Surrogate-model predictions

hexagonal GaN, Sn on the Ga sublattice adjacent to interstitial Cr by ML-predicted HSE06 (remark: shallow levels aren't counted) → +3/+2 transition level relative to the CBM (downward) 2.1 eV